Machine-learning estimates, not calculations

- 4H-SiC, Be on Si's site next to interstitial Fe: surrogate HSE06 neutral complex dissociation energy 4.33 eV
- diamond, complex of Se replacing a C atom and a C atom at an interstitial site: ML-predicted HSE06 fixed-charge binding energy (q = +2) 1.14 eV
- HfO2 in Pca21, Y substituting for Hf and Mo occupying one Hf site on neighbouring sites: ML-HSE06 complex binding energy, Mo_Hf(-1) + Y_Hf(-1) → Mo_Hf–Y_Hf(-2) -0.09 eV
- alpha-Ge, complex of Te substituting for Ge and interstitial C at nearest-neighbour separation: ML-estimated HSE06 energy released by the reaction Te_Ge(+2) + C_i(0) → Te_Ge–C_i(+2) 0.46 eV
- MgO in Fm-3m, interstitial Ni beside substitutional Ti on the Mg sublattice: ML-predicted HSE06 binding energy (positive if they attract) (Ti_Mg(0) + Ni_i(0) + e⁻ → Ti_Mg–Ni_i(-1)) 0.68 eV
- α-quartz SiO2, Al_Si-Sb_Si complex: surrogate HSE06 defect-pair binding energy for Al_Si(-1) + Sb_Si(-1) → Al_Si–Sb_Si(-2) -0.72 eV
- cassiterite (SnO2), Hf at a Sn site paired with Ta on the Sn site: ML-predicted HSE06 neutral-state association energy 0.16 eV
- zircon, ZrSiO4, nearest-neighbor pair of Si substituting for Zr and Fe replacing a Zr atom: ML-HSE06 binding energy (positive if they attract) (Fe_Zr(-2) + Si_Zr(-2) → Fe_Zr–Si_Zr(-4)) -0.83 eV
- α-Al2O3 in R-3c, Na substituting for Al paired with an O atom at an interstitial site: ML-predicted HSE06 fixed-charge binding energy (q = -1) 1.61 eV
- c-Si, Pt at a site normally held by Si immediately neighbouring the Mn_i defect: ML-estimated HSE06 complex binding energy, Pt_Si(-1) + Mn_i(+1) → Pt_Si–Mn_i(0) 1.45 eV
- In0.5Ga0.5As, with In and Ga in alternate (001) planes (the real alloy is mostly random), nearest-neighbour configuration of Y occupying one In site and substitutional P on the Ga site: estimated HSE06 binding energy evaluated at the conduction band's bottom 0.19 eV
- 2H-AlN, Nb on Al's site next to Zn on Al's site: ML-predicted HSE06 binding energy (positive if they attract) (between neutral defects) 3.66 eV
- tetragonal SrTiO3 in I4/mcm, Mg on Ti's site next to interstitial vanadium (V, which isn't a vacancy): estimated hybrid DFT (HSE06) binding energy Eb for neutral pair from neutral constituents (energy cost of separating the pair) 4.76 eV
- HfZrO4 in Pc, substitutional gallium on the hafnium sublattice beside substitutional cadmium on the zirconium sublattice, an ordered alloy: ML-HSE06 binding energy for all-neutral constituents 0.81 eV
- hexagonal La2O3, nearest-neighbor pair of a Li interstitial and a Ti atom occupying a La site: surrogate HSE06 binding energy when E_F lies at mid-gap 0.38 eV
- β-Ga2O3, Te on O's site next to interstitial Na: ML-HSE06 binding energy evaluated at the host's own trapped hole's level -0.88 eV